KPo4Te3 (space group Pm-3m) by ML-PBEsol → estimated energy gap 0.00 eV